# A fitted model's guesses for materials that may not exist (not calculations)

Crystal & Symmetry & Method & Result \\
\hline
Rb3Ag2F7 & Ccce, No. 68 & ML-DFT (r2SCAN) & total solar absorptance of an opaque surface 54.2 % \\
LaZnAlSi2 & P3m1, No. 156 & ML-DFT (r2SCAN) & spectral width of the indefinite-permittivity range 0.000 eV \\